Estimates, from a fitted model

Columns: ML-estimated band gap [eV]; ML-estimated volume per atom V₀ [Å³ per atom]; ML-estimated formation enthalpy [eV per atom]
AlFeTeS6 | 1.5 22.2 -0.52
Ba3MgHgTeO8 | 3.0 15.07 -2.35
Ba0.03Sr2.97LaFe4O12 | 1.0 11.95 -2.43
K3ZnAsS3Cl4 | 2.8 26.5 -1.30
Lu(SeO3)F | 4.9 15.05 -2.57
Tl0.94Cu0.06RhS2 | 0.69 20.1 -0.48
Zn0.15Cd0.85Te | 1.6 32.6 -0.52
SrSi0.3Pt0.7O3 | 2.2 12.96 -2.24
SrY2Se4 | 2.4 27.3 -2.22
Cs3TbI6 | 3.9 51.1 -1.75
Nd4.8In1.2TeO12 [R-3, No. 148] | 4.0 14.24 -3.03
La2EuSe4 | 1.4 27.1 -2.30
YTlSe2 | 1.5 28.5 -1.53
Sr0.85Eu0.15In2O4 [Pnma, No. 62] | 3.4 13.23 -2.34
Tb3InSe6 [Pnnm, No. 58] | 1.5 25.2 -1.74
GaAs0.14P0.86 | 2.1 20.6 -0.50
Li1.72Cu0.28ZnSnS4 | 2.2 20.8 -0.97
Rb4SrI6 | 5.2 47.3 -1.79
AlPH2O5 | 8.2 8.85 -2.38
Lu(AlS2)3 | 3.3 21.0 -1.58
Cu2CdGeS2Se2 | 1.7 21.4 -0.46
Zn0.94Cd0.06SiAs2 | 1.8 21.6 -0.24
KS2O6 | 6.9 15.49 -1.65
CuIn0.7Al0.3Se2 | 1.3 23.4 -0.60